Q: What does ML-r2SCAN+rVV10 give for amorphous Al-La-Si-O-N (cation ratio Al:La:Si = 77:16:7, N/(N+O) = 0.08) (remark: a learned potential made the glass)?
A: The Young's modulus (Y) is 128 GPa.

Task: estimate the ML-r2SCAN+rVV10 result for amorphous C66Si34 at 2.342 g/cm³ (remark: a learned potential made the glass).
Answer: Young's modulus (Y) 191 GPa

Task: estimate the ML-r2SCAN+rVV10 result for amorphous AlBaSiLaOx (Al:Ba:Si:La = 44:25:22:9) (remark: a learned potential made the glass).
Answer: Young's modulus (Y) 70 GPa

Q: What does ML-r2SCAN+rVV10 give for amorphous Hf-Si-O-N (cation ratio Hf:Si = 70:30, N/(N+O) = 0.45) (remark: a learned potential made the glass)?
A: The Young's modulus (Y) is 154 GPa.

Task: estimate the ML-r2SCAN+rVV10 result for amorphous WYOx (W:Y = 94:6) (remark: a learned potential made the glass).
Answer: Young's modulus (Y) 38.7 GPa

Q: What does ML-r2SCAN+rVV10 give for amorphous W–Se (23 at.% W and 77 at.% Se) (remark: a learned potential made the glass)?
A: The Young's modulus (Y) is 24.7 GPa.

Task: estimate the ML-r2SCAN+rVV10 result for amorphous SiTaOx (Si:Ta = 62:38) (remark: a learned potential made the glass).
Answer: Young's modulus (Y) 70 GPa

Q: What does ML-r2SCAN+rVV10 give for amorphous Zn58Mg27Si11Ga4 oxide (remark: a learned potential made the glass)?
A: The Young's modulus (Y) is 97 GPa.